Every entry in this file is a machine-learned estimate of what the listed functional would return, not a calculated or measured result. Some random noise has been added.

For a defect pair in Si (Fd-3m) with interstitial Ti next to Li at a site normally held by Si, the ML-HSE06 pair dissociation energy (energy needed to split the neutral pair into isolated neutral defects) is 3.1 eV.
Within the ML-HSE06 approximation, the binding energy (drop in energy from two distant neutral defects to one neutral pair) for Sn on the Mg sublattice as a nearest neighbour of B on the Mg sublattice in MgO (Fm-3m) takes the value about 0.7 eV.
In ML-r2SCAN, the relaxed work of separation (cost per unit area of detaching the film, with the impurity on the more favourable face) associated with Al3Sc(111)/TiSi2(111) (C54 structure) with 10.4 atoms of S per square nanometre between film and substrate (remark: not checked against measurements) is about 1.0 J/m2.
We report the ML-r2SCAN interfacial work of separation (both surfaces relaxed, impurity retained by the one that binds it more strongly) for Cu(111)/rutile-type RuO2(100) with 0.15 ML of Cl between film and substrate (remark: not checked against measurements) as about 0.7 J/m².
The ML-HSE06 binding energy (energy released when two neutral defects form a neutral pair) for a single Na interstitial directly beside substitutional Ta in Si is 1.20 eV.
Note on a layer of Pt(111) on a substrate of Ta3N5(110) (pseudobrookite structure) with N at a dose of 9.8e14 cm^-2 sandwiched between them (remark: this method failed its lab check): interfacial work of separation with ML-r2SCAN+rVV10 is about 0.9 J/m².
We consider the Mo_Al substitutional defect next to Be occupying one Al site in θ-Al2O3, for which the ML-HSE06 binding energy (cost of moving the two defects far apart, all species neutral) is 2.43 eV.
With ML-HSE06, the pairing energy (isolated neutral defects minus neutral pair, positive if bound) for SiGe (F-43m) with Zr substituting for Ge sitting right next to N at a site normally held by Ge is 1.9 eV.
Here the neutral complex binding energy for interstitial Zn next to the Cu_i defect in SiGe is given by ML-HSE06 as about 0.7 eV.
For one Cr atom in an interstitial position at the interface of CoSi2 on Si(110) (remark: an idealized interface), the ML-r2SCAN best-site segregation energy (interface minus semiconductor interior) is -2.7 eV.
For reference, the ML-HSE06 incremental interstitial binding energy for the complex formed when the W_i defect joins a complex of one vacancy and three Zn on adjoining lattice sites in Si (remark: all defects neutral) is 1.8 eV.
